These calculated values have been blurred a little, so none is exact

{"compound": "4H-silicon carbide", "system": "F-Be pair (F_i–Be_Si)", "method": "approximate HSE06 hybrid DFT", "remark": "Be_Si–F_i can rearrange into a lower defect", "binding energy (positive if they attract) (Fermi level at the conduction band's bottom) [eV]": -1.16}
{"compound": "monoclinic gallium oxide", "system": "vacancy-In pair (V_Ga–In_Ga)", "method": "approximate HSE06 hybrid DFT", "remark": "In_Ga–v_Ga can rearrange into a lower defect; v_Ga can rearrange into a lower defect", "binding energy (positive if they attract) (between neutral defects) [eV]": 0.19}
{"compound": "IGZO", "space_group": "P2/m", "system": "vacancy-N pair (V_Zn–N_O), an ordered alloy", "method": "approximate HSE06 hybrid DFT", "remark": "the host may rearrange around N_O–v_Zn(+5); N_O–v_Zn(+5) may not be converged; N_O–v_Zn can rearrange into a lower defect; N_O(+5) may not be converged; the host may rearrange around v_Zn(+1); a lower state of v_Zn(+1) may be missing", "binding energy (positive if they attract) (Fermi level at the valence band's top) [eV]": 3.15}
{"compound": "α-alumina", "space_group": "R-3c", "system": "Cl-C pair (Cl_O–C_O)", "method": "approximate HSE06 hybrid DFT", "remark": "the host may rearrange around C_O–Cl_O(+3)", "binding energy (positive if they attract) (C_O(+2) + Cl_O(+1) → C_O–Cl_O(+3)) [eV]": -0.2}